Output of a DFT surrogate.

| Compound | Space group | Case | Method | Ionization energy [eV] |
|---|---|---|---|---|
| titanium disulphide | P63/mmc, hexagonal | (0001)-oriented surface, from the bulk band edges | ML-hybrid DFT (HSE06) | 6.36 |
| Ba2BiO6P | Cmc21, orthorhombic | (130)-oriented surface, from the bulk band edges | ML-hybrid DFT (HSE06) | 5.13 |
| BaB2S4 | R-3, rhombohedral | (0001)-oriented surface, from the bulk band edges | ML-DFT (r2SCAN) | 6.75 |
| SrGeS3 | P21/c, monoclinic | (110)-oriented surface, from the bulk band edges | ML-hybrid DFT (HSE06) | 6.33 |